Estimated by a model fitted to DFT

cubic Sc3InN(100) on top of body-centered cubic Li(110) was studied in surrogate r2SCAN+rVV10, where its interface separation energy equals 1.46 J/m2.

Within surrogate r2SCAN+rVV10, cubic ZrIr3(111) on top of monoclinic MgV2O6(001) (remark: this method failed a lab check: work of separation) is found to have an interface separation energy of 1.65 J/m2.

Within surrogate r2SCAN+rVV10, Im-3m Ta(110) on Pnma Cr3C2(100) is found to have an interface separation energy of 5.18 J/m2.

Im-3m W(111) on P21/c Ba2Bi2O5(10-1) was studied in surrogate r2SCAN+rVV10 (remark: this method failed a lab check: work of separation), where its interface separation energy equals 2.38 J/m2.

cubic LaH2(110) on top of orthorhombic SrZrO3(001) was studied in surrogate r2SCAN+rVV10 (remark: this method failed a lab check: work of separation), where its interface separation energy equals 1.29 J/m2.

Pm-3m Ti3InN(100) on R-3m AgScO2(01-12) was studied in surrogate r2SCAN+rVV10 (remark: this method failed a lab check: work of separation), where its interface separation energy equals 2.21 J/m2.

Within surrogate r2SCAN+rVV10, K(110) on top of ScN(001) (remark: this method failed its lab check) is found to have a work of interfacial separation per unit area of 0.44 J/m2.

Within surrogate r2SCAN+rVV10, hexagonal NdGa2(0001) on top of α-GaGeTe(0001) (remark: this method failed a lab check: work of separation) is found to have an interface separation energy of 1.44 J/m2.

hexagonal Mo2GaC(0001) on top of 413 MAX phase AlTi4N3(0001) was studied in surrogate r2SCAN+rVV10, where its interface separation energy equals 6.42 J/m2.

Within surrogate r2SCAN+rVV10, Tl(0001) on top of VC(001) (remark: this method has passed no lab check, and failed one on pairs that react) is found to have a work of interfacial separation per unit area of 1.04 J/m2.

Au(001) on Li2O(111) (antifluorite structure) was studied in surrogate r2SCAN+rVV10 (remark: this method failed a lab check: a work of adhesion's change between two substrates), where its work of interfacial separation per unit area equals 0.76 J/m2.

P63mc BeO(10-10) on Pm-3m TlCl(100) was studied in surrogate r2SCAN+rVV10, where its interface separation energy equals 0.22 J/m2.

Within surrogate r2SCAN+rVV10, Pb(001) on top of Na2O(111) (remark: this method failed a lab check: a work of adhesion's change between two substrates) is found to have a work of interfacial separation per unit area of 0.4 J/m2.

Within surrogate r2SCAN+rVV10, monoclinic Ni3Sn4(100) on top of zircon-type CaCrO4(110) (remark: this method failed a lab check: work of separation) is found to have an interface separation energy of 1.09 J/m2.

I4/mmm Bi2O2Se(112) on Fm-3m ThO2(110) was studied in surrogate r2SCAN+rVV10, where its interface separation energy equals 1.14 J/m2.

Pm-3m Ca3SnO(110) on Pm-3m CsCl(110) was studied in surrogate r2SCAN+rVV10, where its interface separation energy equals 0.41 J/m2.

Within surrogate r2SCAN+rVV10, Li(110) on top of 4H-type SiC(10−10) (remark: this method failed its lab check) is found to have a work of interfacial separation per unit area of 2.88 J/m2.

Within surrogate r2SCAN+rVV10, Bi(0001) on Li2O(111) (antifluorite structure) (remark: this method failed a lab check: a work of adhesion's change between two substrates) is found to have a work of interfacial separation per unit area of 0.27 J/m2.

Within surrogate r2SCAN+rVV10, cubic NdSe(100) on top of orthorhombic SrHfO3(010) (remark: this method failed a lab check: work of separation) is found to have an interface separation energy of 1.67 J/m2.

cubic NbN(100) on top of body-centered cubic Mo(111) was studied in surrogate r2SCAN+rVV10, where its interface separation energy equals 3.06 J/m2.

rhombohedral LaAlO3(10-14) on top of rhombohedral NdAlO3(11-20) was studied in surrogate r2SCAN+rVV10, where its interface separation energy equals 3.51 J/m2.

Within surrogate r2SCAN+rVV10, hexagonal perovskite Ba5Nb4O15(0001) on top of hexagonal ScAl3C3(0001) is found to have an interface separation energy of 1.82 J/m2.

antifluorite Rh2P(111) on top of orthorhombic Ru5Si3(100) was studied in surrogate r2SCAN+rVV10, where its interface separation energy equals 3.69 J/m2.

Within surrogate r2SCAN+rVV10, tetragonal CoGa3(111) on top of cubic FeNi3(111) is found to have an interface separation energy of 3.25 J/m2.